Every entry in this file is a machine-learned estimate of what the listed functional would return, not a calculated or measured result. Some random noise has been added.

Here the impurity-modified work of separation for the CuAu(101)/Cu2O(111) (cuprite structure) junction incorporating 6.5 O atoms per square nanometre (remark: not checked against measurements) is given by estimated r2SCAN as 0.53 J/m2.
Question: For W(110) bonded to SiO2(0001) (quartz structure) with an amount of O equivalent to 2/3 ML in between (remark: this method failed a lab check: a work of adhesion's change between two substrates), what is the relaxed interfacial work of separation in estimated r2SCAN+rVV10? Answer: 0.4 J/m².
Modelling the TiN(001)/C-ended ζ-Fe2N-type W2C(110) interface after the addition of C at a dose of 6.3e14 cm^-2 (remark: this method has passed no lab check, and failed one on pairs that react) with estimated r2SCAN+rVV10, one finds that the relaxed work of separation (cost per unit area of detaching the film, with the impurity on the more favourable face) is about 1.9 J/m2.
If you need the film-substrate work of separation (including relaxation, with the impurity remaining on the surface where it is more stable) for Sr-ended SrVO3(001) (cubic perovskite structure) covered first with 2.7 atoms/nm² of C and then with Pb(111) (remark: this method has passed no lab check, and failed one on pairs that react), estimated r2SCAN+rVV10 gives 0.6 J/m².
The entry for Nb2C(01-11) (anti-CdI2 structure) coated with CuAu(101), with a sheet density of 7.5e14 Ti atoms per cm² at the boundary (remark: not checked against measurements) records the estimated r2SCAN work of adhesion (energy per area to part the interface into relaxed surfaces, leaving the impurity where the energy is lower) as 3.4 J/m2.
Checked the estimated r2SCAN+rVV10 relaxed separation energy per unit area for the Bi(0001)/La2O3(0001) (A-type sesquioxide structure) interface with Cl at an areal density of 10.0 nm^-2 (remark: this method failed a lab check: a work of adhesion's change between two substrates) and got about 0.8 J/m2.
The estimated r2SCAN+rVV10 value of the relaxed work of adhesion for the Ru(0001)/Nb2O5(111) (B-type pentoxide structure) boundary decorated with S at a coverage of 0.62 ML (remark: this method failed a lab check: a work of adhesion's change between two substrates) is about 0.4 J/m².
Within the estimated r2SCAN approximation, the interfacial work of separation (both surfaces relaxed, impurity retained by the one that binds it more strongly) for Ag(111) on calcium hexaboride-type YB6(111) with H at 9.2 atoms per nm² trapped beneath the film (remark: not checked against measurements) takes the value 0.4 J/m2.
